Neural-network predictions for known or invented materials (not first-principles results).

At the ML-DFT (r2SCAN) level, B4 Mn3 Ta3 in Amm2 shows a ρλ product along the least favorable axis of 29.8 ×10⁻¹⁶ Ω m².

At the ML-DFT (r2SCAN) level, Ca1 Rh3 Sb2 in P-3m1 shows a spectral reflectance R(λ) at 633 nm of 50.2 %.

According to ML-DFT (r2SCAN), As4 Gd2 K1 Ru8 Sn4 in P4/mmm has a modulus of the electron spin polarization P(E_F) of 3.2 %.

According to ML-DFT (r2SCAN), Cd5 Ge2 P2 Zn5 in R-3m has a spectral reflectance R(λ) at 650 nm of 54.7 %.

At the ML-r2SCAN+U+rVV10 level, Ca1 Cu1 H4 O4 in P-1 shows a Young modulus of 66 GPa.

According to ML-r2SCAN+U, In1 Ir1 O1 in P1 has a volume of 15.4 Å3/atom.

According to ML-r2SCAN+U shifted to the HSE06 gap, Gd2 Nb3 O20 Tc2 Ti3 in I4/mcm has an estimated absorption onset energy minus bandgap of 0.279 eV.

According to ML-DFT (r2SCAN), KBaY(BO3)2 in R3m has an α_e of 3.12.